Output of a DFT surrogate for materials that may not exist.

compound; space group; case; functional; migration energy barrier [eV]
cubic samarium oxide; -; Sm diffusion via vacancies, ion charge: 3, path: the easiest; ML-HSE06 on a learned potential's paths; 2.45
orthorhombic Hf4BaSe9; Pmmn; Ba interstitial migration, ion charge: 2, path: the easiest; ML-HSE06 on a learned potential's paths; 2.04
tetragonal TiB3; I4/mmm; B interstitial migration, path: the easiest; ML-r2SCAN on a learned potential's paths; 0.40
tetragonal dimolybdenum boride; I4/mcm; Mo diffusion via vacancies, path: the easiest; ML-r2SCAN on a learned potential's paths; 2.12